Surrogate-model predictions

1. Pbcn V2C(010) on I-42d CuGaS2(101): ML-predicted r²SCAN+rVV10 (remark: this method failed a lab check: work of separation) work of separation 2.63 J/m²
2. α-W(110) on orthorhombic CaAg(001): ML-predicted r²SCAN+rVV10 work of separation 2.43 J/m²
3. Pnma Ru4Si3(010) on P312 SrGeTeO6(11-20): ML-predicted r²SCAN+rVV10 (remark: this method failed a lab check: work of separation) work of separation 2.21 J/m²
4. WC-type MoP(10-10) on orthorhombic CaTi2O4(021): ML-predicted r²SCAN+rVV10 work of separation 2.97 J/m²
5. tetragonal BiOCl(001) on orthorhombic AlGaN2(100) [wurtzite (11-20)]: ML-predicted r²SCAN+rVV10 work of separation 0.38 J/m²
6. cubic TmAu(110) on L12 CuAu3(110): ML-predicted r²SCAN+rVV10 work of separation 2.99 J/m²
7. hexagonal LiPd(0001) on cubic AuZn(111): ML-predicted r²SCAN+rVV10 work of separation 2.59 J/m²
8. monoclinic VS4(11-1) on cubic InSb(111)A: ML-predicted r²SCAN+rVV10 work of separation 0.39 J/m²
9. β-Mn-type Mo3Al2C(100) on cubic CaO(100): ML-predicted r²SCAN+rVV10 (remark: this method failed a lab check: work of separation) work of separation 1.69 J/m²
10. hcp Tl(10-10) on tetragonal Sn(110): ML-predicted r²SCAN+rVV10 work of separation 0.97 J/m²
11. Ce(111) on ZrSi(210) (FeB structure): ML-predicted r²SCAN+rVV10 (remark: this method has passed no lab check, and failed one on pairs that react) work of separation 2.66 J/m²
12. Fm-3m Li3Sb(111) on F-43m AlAs(111)A: ML-predicted r²SCAN+rVV10 work of separation 1.1 J/m²
13. cubic ZrB12(110) on AlB2-type YSi2(11-20): ML-predicted r²SCAN+rVV10 work of separation 2.47 J/m²
14. I4/mmm NbGa3(101) on Pm-3m ErMg(100): ML-predicted r²SCAN+rVV10 work of separation 3.02 J/m²
15. P21/m NbSe3(001) on Fd-3m Y2Ti2O7(110): ML-predicted r²SCAN+rVV10 (remark: this method failed a lab check: work of separation) work of separation 0.81 J/m²
16. Na(110) on an YVO4(110) substrate: ML-predicted r²SCAN+rVV10 (remark: this method failed a lab check: a work of adhesion's change between two substrates) work of separation 0.7 J/m²
17. orthorhombic La2TiO5(001) on trigonal BaMg2As2(0001): ML-predicted r²SCAN+rVV10 work of separation 1.4 J/m²
18. tetragonal CaHCl(001) on orthorhombic Bi2GeO5(100): ML-predicted r²SCAN+rVV10 work of separation 0.57 J/m²
19. tetragonal TiAl(101) on B2 YAg(110): ML-predicted r²SCAN+rVV10 work of separation 2.57 J/m²
20. rhombohedral Bi(0001) on cubic HfC(100): ML-predicted r²SCAN+rVV10 work of separation 0.7 J/m²
21. CsCl-type LiTl(110) on cubic Ca3SnO(110): ML-predicted r²SCAN+rVV10 (remark: this method failed a lab check: work of separation) work of separation 0.91 J/m²
22. Pm-3m SrTl(111) on Pm-3m FeNi3(111): ML-predicted r²SCAN+rVV10 work of separation 2.28 J/m²
23. F-43m InSb(110) on Fm-3m CsH(100): ML-predicted r²SCAN+rVV10 work of separation 0.23 J/m²
24. rhombohedral Ba3As2O8(0001) on cubic Ba2MgWO6(111): ML-predicted r²SCAN+rVV10 work of separation 1.62 J/m²
25. R-3m PtCoO2(0001) on Fm-3m ThO2(111): ML-predicted r²SCAN+rVV10 (remark: this method failed a lab check: work of separation) work of separation 2.49 J/m²
26. CrB-type TaB(010) on tetragonal Mo5Si3(100): ML-predicted r²SCAN+rVV10 work of separation 5.23 J/m²
27. fcc Pb(111) on hexagonal Ru(10-11): ML-predicted r²SCAN+rVV10 work of separation 2.81 J/m²
28. tetragonal TaO2(110) on tetragonal FePt(101): ML-predicted r²SCAN+rVV10 work of separation 1.71 J/m²
29. Sb(0001) on a Ta-terminated tungsten carbide-type TaN(10−11) substrate: ML-predicted r²SCAN+rVV10 (remark: this method has passed no lab check, and failed one on pairs that react) work of separation 2.56 J/m²
30. Cmce CoGe2(110) on Pm-3n Cr3Si(111): ML-predicted r²SCAN+rVV10 work of separation 4.68 J/m²
31. hexagonal Ru(0001) on WC-type MoP(0001): ML-predicted r²SCAN+rVV10 work of separation 5.64 J/m²
32. Pnma SrZrO3(001) on Fm-3m RbCl(110): ML-predicted r²SCAN+rVV10 work of separation 0.55 J/m²